# Neural-network predictions

Calculations on GePdTi in P4/mmm, No. 123 with ML-r²SCAN yield an incompressibility of 157 GPa.

Calculations on Cu4MnS4 in P-43m, No. 215 with ML-r²SCAN, quasi-harmonic to first order yield an average linear CTE at 300 K (r2SCAN) of 12.0 ppm/K.

Calculations on In2O18Pb3Se6 in R-3c, No. 167 with ML-r²SCAN+U yield an incompressibility of 46.9 GPa.

Calculations on a Rb(Th) center in O16Rb4ThW4 in C2/c, No. 15 with ML-r²SCAN with HSE06 band edges (remark: further charges may be stable) yield an acceptor ionization energy (0/−1) of 1.58 eV.

With ML-r²SCAN, we obtain for melt-quenched amorphous Al–Si–Y–O (16.5 at.% Al, 12 at.% Si, 9 at.% Y and 62.4 at.% O) (remark: a learned potential made the glass) a formation energy of -3.23 eV per atom.

With ML-r²SCAN, we obtain for the (11-1) Ca2Cl10Li4Sr surface in P-1, No. 2 an ionisation energy of 7.51 eV.

With ML-r²SCAN, we obtain for CsAg4PtF11 in Pm-3m a formation energy from the elements of -1.58 eV per atom.

Calculations on Ca2RhSn8 in P4/mmm, No. 123 with ML-r²SCAN yield a free-carrier plasma frequency of 3.79 eV.

Calculations on FeNa2O6Os in C2/m, No. 12 with ML-HSE06 yield an estimated bandgap energy of 0.07 eV.

Calculations on a-FeWB (atomic ratio Fe:W:B = 61:7:32) with ML-r²SCAN (remark: a learned potential made the glass) yield a mass per unit volume of 8.40 g/cm^3.

Calculations on the In0.8125Al0.125Ga0.0625As/HgSe heterojunction, coherently strained to (110)-oriented CdS with ML-HSE06 with spin–orbit coupling (remark: this method failed a lab check) yield a ΔEv (In0.8125Al0.125Ga0.0625As relative to HgSe) of 0.08 eV.

Calculations on C6CeSi in P6/mmm, No. 191 with ML-r²SCAN+rVV10 yield a formation energy from the elements of -0.10 eV per atom.

With ML-r²SCAN, we obtain for a Cr3Au gate on a-Al2O3 (remark: a learned potential made the glass; this method failed a lab check) an effective workfunction Φ_eff of 4.36 eV.

With ML-r²SCAN with HSE06 band edges, we obtain for a vanadium-on-lutetium antisite in lutetium vanadate in P2/c, No. 13 (in the growth that favours it most) (remark: further charges may be stable) a formation energy ΔEf with the Fermi level at the center of the bandgap of 0.87 eV.

Calculations on manganic fluoride in P42/mnm, No. 136 with ML-r²SCAN+U yield an electron effective mass of 1.96 m₀.

With ML-r²SCAN, we obtain for BaK2O5Os in Immm, No. 71 (at 300 K) a phonon thermal conductivity of the isotopically pure crystal of 2.08 W/(m K).